compound & symmetry & system & functional & remark & result \\
\hline
TiTeSe2O8 & C2/c & - & ML-r²SCAN & - & conduction-band effective mass 2.23 m0 \\
LuTi gate on a-HfO2 & - & - & ML-r²SCAN & a learned potential made the glass & W_sep (unrelaxed) 4.09 J/m2 \\
LiSn2As3 & Cc & - & ML-r²SCAN & - & optical dielectric constant calculated with r2SCAN 12.0 \\
monoclinic calcium yttrium molybdenum oxide (CaYMo2O6) & Pm, monoclinic & - & ML-r2SCAN+U & - & hole mass 3.7 m0 \\
triclinic AuSbF6 & P-1, triclinic & - & ML-r2SCAN+rVV10 & - & shear elastic modulus 7.1 GPa \\
Sr3B2P4 & C2/c & S on P's site & ML-HSE & further charges may be stable & (+1/0) CTL above the VBM 1.59 eV \\
orthorhombic Ru-Pt compound Ru4Pt3 & Pnma, orthorhombic & one platinum and one ruthenium atom with their lattice sites swapped, charge: 0 & ML-r²SCAN & - & defect formation energy E_form of a closely spaced antisite pair 0.10 eV \\
tetragonal cesium nickel gallium antimonide (Cs2Ni4GaSb3) & P-4m2, tetragonal & - & ML-r²SCAN & - & E_form -0.24 eV atom⁻¹ \\
1L-GaTe/NbSe2 & - & - & ML-r2SCAN+rVV10 & - & Wad (unrelaxed) 0.26 J/m2 \\
melt-quenched amorphous Se-Ge-Y (22 at.% Ge and 10 at.% Y, balance Se) & - & - & ML-r2SCAN with HSE06's shift & a learned potential made the glass; this method failed a lab check & predicted Tauc optical gap 1.80 eV \\
AcCdPS & P4/nmm & temperature: 300 & ML-r²SCAN & - & κL (avg., isotopically pure, 300 K, r2SCAN-BTE) 4.0 W/(m·K) \\
tetragonal NaPrSeS & P4/mmm, tetragonal & at 300 K & ML-r2SCAN+rVV10 & - & phonon thermal conductivity of the isotopically pure crystal 4.8 W/(m·K) \\
cubic AuZn(110) on tetragonal AgGaS2(110) & - & - & ML-r2SCAN+rVV10 & this method failed a lab check & ideal work of separation 1.09 J/m2 \\
rhombohedral strontium ytterbium chromium oxide (Sr5Yb5Cr10O28) & R-3m, rhombohedral & - & ML-GGA-PBEsol & - & electron-phonon resistivity at 300 K 111 μΩ cm \\
tetragonal radium oxide (RaO2) & I4/mmm, tetragonal & - & ML-r²SCAN & without LO-TO splitting & highest optical phonon frequency at Γ 893 cm⁻¹ \\
anti-Ruddlesden–Popper Ca4Bi2O(001) covered by orthorhombic FeB(001) & - & - & ML-r2SCAN+rVV10 with HSE06 band edges & this method failed a lab check & n-SBH 0.85 eV \\
cubic K2PbNi(NO2)6 & Fm-3, cubic & - & ML-r2SCAN+U and HSE06 & - & ε∞ 2.87 \\
1L-GaS/Tl(10-10) & - & - & ML-r2SCAN+rVV10 with HSE06 band edges & this method failed a lab check & n-SBH 0.36 eV \\
Ac2MgMnO6 & R-3 & neutral Mn vacancy, Mn-rich & ML-r2SCAN+U & - & E_f 11.22 eV \\
amorphous Ni70Ta30 & - & - & ML-r²SCAN & a learned potential made the glass & mass density 12.50 g cm⁻³ \\
interface of LaGaO3 with LaScO3, strained to La0.5Y0.5AlO3 (001) & - & - & an ML model of a dielectric-dependent hybrid + spin-orbit coupling & this method failed a lab check & barrier height for electrons going from LaGaO3 to LaScO3 0.59 eV \\
interface of La0.5Bi0.5Al0.5Sc0.5O3 with BaxCa1−xTiO3 (x = 0.5), strained to KTaO3 (001) & - & - & an ML model of a dielectric-dependent hybrid + spin-orbit coupling & this method failed a lab check & barrier height for holes going from La0.5Bi0.5Al0.5Sc0.5O3 to Ba0.5Ca0.5TiO3 0.56 eV \\
cubic KBAsO4F & P213, cubic & - & ML-HSEsol & - & predicted band gap Eg 6.73 eV \\
BiHg2GaO5 & P21/c & - & ML-HSE06+D3 & - & E_form -1.00 eV atom⁻¹ \\
amorphous Cu97H3 at 2.195 g/cm³ & - & - & ML-r2SCAN+rVV10 & a learned potential made the glass & tensile modulus 107 GPa \\
interface of β-(AlxGa1−x)2O3 (x = 0.75) with β-AlGaO3, strained to β-Al0.25In0.5Ga1.25O3 (−201) & - & - & an ML model of a dielectric-dependent hybrid + spin-orbit coupling & this method failed a lab check & barrier height for holes going from β-Al1.5Ga0.5O3 to β-AlGaO3 -0.17 eV \\
interface of β-(AlxGa1−x)2O3 (x = 0.625) with β-(AlxGa1−x)2O3 (x = 0.375), strained to β-Al0.25Ga1.75O3 (010) & - & - & an ML model of a dielectric-dependent hybrid + spin-orbit coupling & this method failed a lab check & barrier height for electrons going from β-Al1.25Ga0.75O3 to β-Al0.75Ga1.25O3 -0.53 eV \\
melt-quenched amorphous zinc phosphorus tellurium oxide (P/(Zn+P+Te) = 0.21, Te/(Zn+P+Te) = 0.14) & - & - & ML-r2SCAN+rVV10 & a learned potential made the glass & tensile modulus 69 GPa \\
SiSeTe & Ima2 & - & ML-r2SCAN and r2SCAN+rVV10 & - & ε∞ 5.56 \\
Cmcm ScGe(111) on I41/a NbO2(100) & - & - & ML-r2SCAN+rVV10 & this method failed a lab check & ideal work of separation 1.38 J/m2 \\
bcc Na(100) on monoclinic HfZrO4(001) [ferroelectric hafnia (100)] & - & - & ML-r2SCAN+rVV10 & this method failed a lab check & ideal work of separation 0.77 J/m2 \\
orthorhombic calcium manganese oxide (CaMn4O5) & Pmma, orthorhombic & - & ML-r2SCAN+rVV10 & - & E_form -2.20 eV atom⁻¹ \\